Estimates for ideal, clean interfaces

Formula; Theory; Remark; Work of separation [J/m²]
Im-3m Na(110) on Pnma PdGe(111); ML-estimated r2SCAN+rVV10; -; 1.61
Cmc21 Bi2GeO5(110) on P4mm BaTiO3(110); ML-estimated r2SCAN+rVV10; -; 1.29
Im-3m Nb(100) on Ibam Ba2ZnAs2(010); ML-estimated r2SCAN+rVV10; this method failed a lab check: work of separation; 1.95
ScAlO₃ (110) on a ZnGeO₃ (0001) substrate; ML-estimated r2SCAN+rVV10; -; 1.59
ScSb (100) on a VN (100) substrate; ML-estimated r2SCAN+rVV10; -; 1.19
P6/mmm AlB2(0001) on P-31m BaSb2O6(10-11); ML-estimated r2SCAN+rVV10; this method failed a lab check: work of separation; 2.12
Nb₃Sn (100) on a TiRu (111) substrate; ML-estimated r2SCAN+rVV10; -; 4.73
Cmcm HfSi2(001) on Pm-3m HoTl(110); ML-estimated r2SCAN+rVV10; -; 2.28
Cu (100) on a Na₂S₅ (110) substrate; ML-estimated r2SCAN+rVV10; this method failed a lab check: work of separation; 1.51
Ni₃P (100) on a Zr₃O (11-23) substrate; ML-estimated r2SCAN+rVV10; -; 4.03
Ti₂GaN (0001) on a Si (111) substrate; ML-estimated r2SCAN+rVV10; this method failed a lab check: work of separation; 4.08
NbIr (101) on a Cu₆Sn₅ (001) substrate; ML-estimated r2SCAN+rVV10; -; 2.87
Im-3m Mo(110) on P42/m PdS(101); ML-estimated r2SCAN+rVV10; this method failed a lab check: work of separation; 3.35
Ru₅Si₃ (110) on a HoS (100) substrate; ML-estimated r2SCAN+rVV10; -; 2.62
WN (0001) on an IrSi (101) substrate; ML-estimated r2SCAN+rVV10; -; 5.09
P-6m2 TaN(11-20) on Pnnm OsSb2(010); ML-estimated r2SCAN+rVV10; this method failed a lab check: work of separation; 2.22
NbIr₃ (111) on a GdGaO₃ (110) substrate; ML-estimated r2SCAN+rVV10; this method failed a lab check: work of separation; 2.31
Ti₆O (0001) on an ErMg (100) substrate; ML-estimated r2SCAN+rVV10; -; 2.88
BaGeO₃ (001) on a TaVO₅ (101) substrate; ML-estimated r2SCAN+rVV10; -; 0.58
Pnma TiB(101) on P63/m AcCl3(10-10); ML-estimated r2SCAN+rVV10; this method failed a lab check: work of separation; 1.03
Cmcm ScGe(111) on Fd-3m Si(100); ML-estimated r2SCAN+rVV10; this method failed a lab check: work of separation; 1.74
Ti₅Si₃ (10-11) on a LaCu₂ (10-10) substrate; ML-estimated r2SCAN+rVV10; -; 3.43
Cmcm CaAg(111) on Fm-3m Pt(111); ML-estimated r2SCAN+rVV10; -; 3.34
Sb₂Se₃ (100) on a CaMg₂Sb₂ (0001) substrate; ML-estimated r2SCAN+rVV10; -; 0.39
SrMg (110) on a HfH₂ (112) substrate; ML-estimated r2SCAN+rVV10; -; 1.69
Fd-3m HfW2(110) on Pnnm In4Te3(010); ML-estimated r2SCAN+rVV10; this method failed a lab check: work of separation; 2.12
Nd (0001) on a HgCdTe₂ (100) [zincblende (110)] substrate; ML-estimated r2SCAN+rVV10; this method failed a lab check: work of separation; 1.84
Fm-3m RbF(100) on Pa-3 PtP2(100); ML-estimated r2SCAN+rVV10; -; 0.28
P63/mcm Hf5Si3(0001) on F-43m GaP(111)A; ML-estimated r2SCAN+rVV10; this method failed a lab check: work of separation; 3.14
La₂O₂Se (01-11) on a SrZnF₄ (101) substrate; ML-estimated r2SCAN+rVV10; -; 1.15
SrCN₂ (01-12) on a SnO₂ (100) substrate; ML-estimated r2SCAN+rVV10; -; 0.77
TiSi (001) on a SnSe (100) [Pnma] substrate; ML-estimated r2SCAN+rVV10; this method failed a lab check: work of separation; 1.11